Machine-learning estimates, not calculations

Crystal; Symmetry; Case; Functional; Migration barrier [eV]
tetragonal ZrSiO₄; I4₁/amd; migration of the calcium interstitial, zircon-type, q = +2; ML-estimated r2SCAN; 0.31